formula & functional & Schottky barrier Φn [eV] \\
\hline
Pt(001) on BeO(11−20) (wurtzite structure) & ML-r²SCAN+rVV10 with HSE06 band edges & 5.88 \\
Ir(111) on Bi2O3(−101) (bismite structure) & ML-r²SCAN+rVV10 with HSE06 band edges & 1.83 \\